The numbers that follow are not calculations or measurements: all are machine-learned estimates of what the specified method would give. Some random noise has been added.

The ML-HSE06 prediction for the neutral-pair binding energy (positive when the pair is more stable than its separate neutral parts) of the Fe_i defect and the Li-on-Si substitution in adjacent positions in the silicon lattice is about 2.2 eV.
System: one Se atom in place of a host Si atom in the first coordination shell of a single Ta atom replacing Ge in SiGe, ordered as zinc blende (the real alloy is random); functional: ML-HSE06; neutral-pair binding energy: 1.3 eV.
Turning to one Cr atom in an interstitial position bound to a monovacancy with one C substituted in its first shell in germanium, the ML-HSE06 trapping energy (energy released when the neutral cluster binds one more neutral interstitial) amounts to about 4.3 eV.
Checked the ML-HSE06 trap binding energy (last interstitial only, all species neutral, positive if trapped) for the defect in Si (Fd-3m) made by adding interstitial Ni to a single In2V defect and got about 1.5 eV.
Evaluating the defect-pair binding energy for silicon with substitutional Ge sitting right next to N on the Si sublattice (remark: all defects neutral) with ML-HSE06 gives 0.2 eV.
Density functional theory with ML-HSE06 puts the incremental binding energy (separate cluster and interstitial minus the combined complex, all neutral) for a dopant-vacancy complex of composition Al2V in silicon with a single Ti interstitial attached at about 2.1 eV.
ML-HSE06 predicts the pair binding energy for a substitutional Au atom paired with a single Cr interstitial at nearest-neighbour distance in Ge (Fd-3m) (remark: all defects neutral) to be about 1.8 eV.
The short answer is that the ML-HSE06 trap binding energy (last interstitial only, all species neutral, positive if trapped) for an extra Ag atom between lattice sites held at a cluster of three Te substituted next to a vacancy in germanium is 2.1 eV.
At the ML-HSE06 level, the neutral complex binding energy for an interstitial Cl atom as a nearest neighbour of a single Cr atom replacing Ge in Ge is about 1.1 eV.
For one Zn atom in place of a host Si atom with Cr occupying one Si site as its nearest neighbour in Si, the ML-HSE06 pairing energy (isolated neutral defects minus neutral pair, positive if bound) is 0.54 eV.
For the association energy (energy released on pairing, with all species neutral) for substitutional vanadium on the Ge site directly beside the Si-on-Ge substitution in germanium, the ML-HSE06 value is about 0.0 eV.
Modelling the 1NN complex of the Ru-on-Ge substitution with the Ni-on-Ge substitution in SiGe (F-43m) with ML-HSE06, one finds that the neutral-state binding energy is 0.2 eV.
In this work, the pair dissociation energy (energy needed to split the neutral pair into isolated neutral defects) for SiGe, ordered as zinc blende (the real alloy is random) containing Au at an interstitial site and Cr on the Si sublattice as nearest neighbours at the ML-HSE06 level is 3.0 eV.
Density functional theory with ML-HSE06 puts the pair binding strength (energy by which the neutral pair lies below its separate neutral constituents) for Si in which a vacancy has captured one Cr atom in an interstitial position at 3.1 eV.
